Estimates, from a fitted model

One useful number: Ca3MgUSO10 has an ML-estimated enthalpy of formation of -3.02 eV/atom.

The room-temperature ML-estimated formation energy of Y5Th24 is -0.03 eV/atom.